* Mo2ZrGa (Cmcm), (041) surface: ML-r²SCAN electron work function 3.98 eV
* triclinic Ra$_3$Y$_8$Cu$_7$Si$_6$O$_{32}$ (P1, triclinic): ML-r²SCAN estimated band-gap energy 0.09 eV